Estimates, from a fitted model

For each compound: ML-estimated conduction-band effective mass [m₀]; ML-estimated ΔH_f [eV/atom]; ML-estimated volume per atom V₀ [Å³]
Bi2(SeO4)(WO3)2: 1.57, -1.72, 14.0
Ca18Cd3Ga3N17: 0.356, -0.86, 16.7
Cd1.45Fe0.033In1.067Sn0.45O4: 0.201, -1.68, 12.8
Cs0.75K0.25NaSe: 0.271, -1.30, 32
Sb1.4As0.6Te3: 0.101, -0.11, 31
Tl3SbSe0.2S2.8: 0.407, -0.37, 27
Sr3P2.4As0.6N7: 0.97, -1.09, 13.7
LuGaHg2O5 (No. 194): 0.368, -1.88, 13.8
NiPd2Se3: 0.419, -0.37, 17.7
AgHg3BrCl3: 0.53, -0.62, 27
Li2PtCl6 (No. 225): 1.11, -1.28, 21
Ca3ZrPb2O9: 0.53, -2.56, 13.3